## junction between InGaAs (In content 12.5%) and In0.3125Al0.5Ga0.1875As, pseudomorphic on InP(001)
ML-HSE06+SOC results
remark: this method failed a lab check
conduction band offset (second layer relative to the first layer): 0.42 eV

## Cs5K3BaTi2O9 (space group P-1)
ML-DFT-r2SCAN results
predicted E_gap: 3.25 eV

## La2MgTi3O10 (space group No. 119)
ML-DFT-HSE06 results
high-frequency dielectric constant: 4.53

## Na2SiSe4 (space group No. 12)
ML-r²SCAN+rVV10 results
conduction-band effective mass: 0.76 m₀

## Cs6CdS4(10-10) surface (space group No. 186)
ML-DFT-r2SCAN results
surface energy γ: 0.20 J/m^2

## L12 NbIr3
ML-DFT-r2SCAN results
average linear thermal expansion coefficient at room temperature: 6.2 ppm/K

## GaTaO4 (space group No. 13), B interstitial
an ML model of the study of a defect (r²SCAN, against HSE06's band edges) results
remark: further charges may be stable
defect formation energy for a midgap Fermi level, minimized over the allowed atomic chemical potentials: -0.27 eV

## LaSbS3 (space group P42mc)
ML-G0W0 with spin-orbit coupling results
predicted E_gap: 1.94 eV

## Ca2ZnO3 (space group No. 164)
ML-DFT-r2SCAN results
high-frequency dielectric constant: 3.94

## MgWO4 (110) [P2/c]/YAlO3 (001) [Pnma] interface
ML-r²SCAN+rVV10 results
remark: this method failed a lab check
W_sep: 1.78 J/m^2

## Sr4AsPF2 (space group No. 10)
ML-r²SCAN+rVV10 results
conduction-band effective mass: 0.43 m₀

## Sc2Zn(021) surface (space group No. 63)
ML-DFT-r2SCAN results
work function: 3.21 eV

## CuCr–amorphous SiO2 interface
ML-DFT-r2SCAN results
remark: a learned potential made the glass; this method failed a lab check
effective work function (EWF): 4.02 eV

## glassy Si0.67Mg0.18La0.15O0.891N0.569
ML-DFT-r2SCAN results
remark: a learned potential made the glass
E_form: -2.28 eV/atom

## junction between InGaP (In content 37.5%) and Al0.6875Ga0.3125As0.375P0.625, pseudomorphic on GaAs(001)
ML-HSE06+SOC results
remark: this method failed a lab check
valence band offset (first layer relative to the second layer): 0.13 eV

## NiAl(110) on PtSi(111) (MnP structure)
ML-r²SCAN+rVV10 results
remark: this method failed a lab check
W_sep: 2.68 J/m^2